Approximate values from a learned model for possibly hypothetical materials (not first-principles results)

Compound	Symmetry	Case	Theory	Remark	Result
amorphous Si53Lu37P10 oxide	-	-	ML-r2SCAN with HSE06's shift	a learned potential made the glass; this method failed a lab check	estimated Tauc optical gap 6.46 eV
MoTl$_2$O$_6$	P321, #150	-	ML-HSE06	-	optical dielectric constant 6.06
amorphous Al$_{18.6}$Si$_{15.2}$Ti$_{3.3}$O$_{58.4}$N$_{4.4}$	-	-	an ML model of a learned potential	-	density (d) 2.66 g/cm³
F-43m ZnS(100) on Cmc21 Ca3Ti2O7(100)	-	-	ML-r2SCAN+rVV10 with HSE06 band edges	-	valence band offset (ZnS relative to Ca$_3$Ti$_2$O$_7$) 1.34 eV
Al$_2$GeSe	I$\bar{4}$2d, #122	(110) surface	ML-r2SCAN	-	ionization energy 5.19 eV
AlIr$_5$Mg$_2$B$_2$	P4/mbm, #127	(110) surface	ML-r2SCAN	-	*NH$_3$ adsorption energy ΔE from r2SCAN -1.12 eV
UP2O8I	C2/m	temperature: 300	ML-r2SCAN	-	directionally averaged lattice thermal conductivity κ$_l$ at 300 K for a monoisotopic composition (Peierls–Boltzmann equation, r2SCAN) 2.36 W/m·K
SrVO3	P63mc	(21-30) surface, from the bulk band edges	ML-r2SCAN+U	-	ionization energy 4.51 eV
HfPdAl	P-62m	-	ML-r2SCAN	-	unscreened plasma frequency 3.07 eV
Al$_{0.5625}$Ga$_{0.4375}$As$_{0.4375}$P$_{0.5625}$/Hg$_{0.0625}$Mg$_{0.9375}$S$_{0.8125}$Se$_{0.1875}$ heterostructure grown on GaAs(110)	-	-	ML-HSE06 + SOC	this method failed a lab check	valence band offset (Al$_{0.5625}$Ga$_{0.4375}$As$_{0.4375}$P$_{0.5625}$ relative to Hg$_{0.0625}$Mg$_{0.9375}$S$_{0.8125}$Se$_{0.1875}$) 1.74 eV
Bi$_2$Sr$_2$O$_5$	P2$_1$/c, #14	(011) surface, from the bulk band edges	ML-r2SCAN	-	ionization energy 4.40 eV
Pb(100)/1L MoSe$_2$ contact	-	-	ML-r2SCAN+rVV10	-	ideal work of separation (unrelaxed) 0.38 J/m^2